# Neural-network predictions for materials that may not exist

ML-r2SCAN+rVV10 gives the orthorhombic ZrSi(010)/orthorhombic ZnGeN2(010) interface (remark: this method failed a lab check) a work of separation of 2.17 J/m².